Predictions of a model fitted to DFT for materials that may not exist:

When Li5MnO4 (space group Pmn21) is calculated with ML-r²SCAN+U, the Curie Weiss temperature is -19 K.